# ML estimates (not calculations)

Pt2GaSe5F in P-3m1, F vacancy
functional: ML-r2SCAN with HSE06 band edges
remark: further charges may be stable
transition level above valence band (0/-1): 1.06 eV